Values estimated by a neural network for known or invented materials (not calculations):

[ML-r²SCAN+rVV10] Au (111)–Al-terminated Ti2AlC (0001) (211 MAX type) interface (remark: this method failed a lab check): work of separation = 2.97 J/m²
[ML-r²SCAN+rVV10] Bi (0001)–Al-terminated Nb2AlC (0001) (211 MAX type) interface (remark: this method failed a lab check): work of separation = 1.03 J/m²
[ML-r²SCAN+rVV10] Fe (110)–NbC (001) (rock salt type) interface (remark: this method failed a lab check): work of separation = 3.33 J/m²
[ML-r²SCAN+rVV10] Fe (110)–MgB2 (10−11) (aluminium diboride type) interface (remark: this method failed a lab check): work of separation = 3.50 J/m²
[ML-r²SCAN+rVV10] Os (0001)–GeO2 (110) (rutile structure) interface (remark: this method failed a lab check): work of separation = 1.48 J/m²
[ML-r²SCAN+rVV10] Mo(110) on Si-ended CoSi(111) (FeSi structure) (remark: this method failed a lab check): work of separation = 4.54 J/m²
[ML-r²SCAN+rVV10] Na(110) on Ni2Si(100) (Co2Si structure) (remark: this method failed a lab check): work of separation = 1.50 J/m²
[ML-r²SCAN+rVV10] Ni(111) on YSi(010) (CrB structure) (remark: this method failed a lab check): work of separation = 3.00 J/m²
[ML-r²SCAN+rVV10] CuAu (101)–RuB2 (110) (ruthenium diboride type) interface (remark: this method failed a lab check): work of separation = 2.91 J/m²
[ML-r²SCAN+rVV10] Pb (001)–Ta-terminated Ta2AlC (0001) (211 MAX type) interface (remark: this method failed a lab check): work of separation = 2.60 J/m²
[ML-r²SCAN+rVV10] CuAu (101)–KMgF3 (110) (cubic perovskite type) interface (remark: this method failed a lab check): work of separation = 0.51 J/m²
[ML-r²SCAN+rVV10] Cr (110)–CoSi2 (110) (fluorite type) interface (remark: this method failed a lab check): work of separation = 4.38 J/m²
[ML-r²SCAN+rVV10] Re (0001)–B-terminated VB2 (0001) (aluminium diboride type) interface (remark: this method failed a lab check): work of separation = 5.10 J/m²
[ML-r²SCAN+rVV10] Na (110)–Hf-terminated SrHfO3 (010) (orthorhombic perovskite type) interface (remark: this method failed a lab check): work of separation = 0.81 J/m²
[ML-r²SCAN+rVV10] CuZn(110) on Sn-ended SrSnO3(010) (orthorhombic perovskite structure) (remark: this method failed a lab check): work of separation = 1.51 J/m²
[ML-r²SCAN+rVV10] La(001) on MoC(10−11) (tungsten carbide structure) (remark: this method failed a lab check): work of separation = 2.92 J/m²